Estimates, from a fitted model

# ML-estimated Debye temperature θ_D [K]; ML-estimated enthalpy of formation [eV/atom]; ML-estimated average atomic volume [Å³]; ML-estimated thermal conductivity λ [W/m·K]; ML-estimated linear thermal expansion coefficient [10⁻⁶/K]
MgCo1.1Ni0.15Sb [F-43m] is 355, -0.29, 17.84, 14, 14
Mo5P1.18B1.82 [I4/mcm] is 492, -0.43, 12.44, 24, 7.5
Lu2SrSe4 is 222, -2.13, 26.5, 1.8, 12
CaNi3Si2 is 462, -0.59, 14.39, 32, 12
TaSiGe [Pnma] is 460, -0.38, 15.47, 20, 9
SiNi6W6 is 399, -0.18, 12.81, 10, 7.9
KRu2As2 is 226, -0.45, 20.9, 12, 22
In2Sn is 126, -0.04, 27.0, 38, 25
NbSn2S is 254, -0.57, 20.8, 13, 13
Ba0.85Ir4As11.92Sb0.08 is 308, -0.55, 19.07, 4.7, 8
CaCu2As2 is 281, -0.58, 17.78, 15, 18
ScBiPt is 234, -1.01, 22.0, 4.0, 10
RhGe3 is 347, -0.25, 16.79, 10, 12
Zr0.2Hf0.8As1.4Se0.5 is 322, -1.05, 19.34, 3.2, 11
Nb0.6Mo0.4B2 is 816, -0.61, 8.76, 69, 7.0
La5InN3 is 266, -1.22, 23.3, 9, 10
tribarium diantimonide is 158, -1.19, 42.0, 0.9, 18
CsOs2Te6 is 145, -0.28, 30.5, 2.4, 15
PbS2 is 206, -0.36, 23.6, 1.5, 16
AlB2Au5 is 191, -0.01, 14.33, 23, 14
CuRh3B2 is 390, -0.33, 11.07, 21, 10
HfScNb is 234, -0.07, 21.6, 16, 7.7
Ru7Ti3 is 380, -0.32, 14.36, 14, 9
Fe5Ge8 is 397, -0.10, 14.04, 2.3, 17
S1.7Co0.3 [P4/mmm] is 257, -0.20, 21.3, 3.8, 20
Ce3Ta4Te2Au3Se12 is 179, -1.03, 24.2, 0.77, 12
HfRhSb is 297, -1.03, 20.0, 10, 7.7
SrBi2Pd is 175, -0.68, 27.6, 13, 17
Ta2BS [P63/mmc] is 424, -0.93, 13.73, 32, 7.3
Ta7W3 is 285, -0.06, 17.36, 47, 6.2
Cr0.17Fe1.83As is 330, -0.18, 12.91, 2.7, 16
Ba2CuTe0.41W0.59O6 is 347, -2.37, 13.63, 1.9, 12